At the ML-r2SCAN+rVV10 level, monoclinic GdK₂Sb₄O₁₂F (space group Pc) shows a formation energy per atom of -2.08 eV atom⁻¹.

At the ML-r²SCAN level, a PdPb₂ contact to cadmium selenide (0001) shows an energy per unit interface area of 0.28 J m⁻².